Estimates, from a fitted model

ML-estimated rigidity modulus [GPa]
Al(FeSe)2 [Cmmm]: 24
Rb2Cd2Se3O12: 18
CeCoSn3: 39
Nb0.04Al20.2V1.96: 46
Mn0.01Ti0.99O2: 100
Na2Y3FeSi3O13: 57
Cu8O: 47
EuGa2CoS5: 25
HgS0.3Te0.7: 15
CrSO6 [C2/c]: 12
La11Mg6Ge4: 23
ZrWPt [P63/mmc]: 90
RbMn2V2HO9: 27
KDy0.05Lu0.95F4: 25
Sn2CAs: 30
Sm2Sr0.9Ba0.1Al2O7: 110
Nd2AlIr9: 72
Ti0.9408Ag0.0192V0.21Ni1.83: 69
Ti0.78Ge0.22O2: 80
TeSn2O6: 58
V2Ga: 90
CeCd4SiP5: 33
Ru0.2Hf0.8S1.96: 30
Ti3Si0.57Ge0.43C2: 130
Nd0.88Y0.12 [R-3m]: 17
Ba0.92Ni4Sb9.55Sn2.45: 42
Mn3Ta2ZnO9: 62
Sc2SiAs2O10: 67
Re3Fe: 160
Sr(SbF6)2: 15
FePd2Te4: 24
Nb3.6Ta0.4O5: 100